## Al2As10Ga5In3 (P-4m2, no. 115)
ML-r2SCAN shifted to the HSE06 gap results
predicted onset above band gap: 0.072 eV

## Er3GaS6 (Pnnm, no. 58), 300 K
ML-DFT-r2SCAN results
median free path (heat carriers): 20.9 nm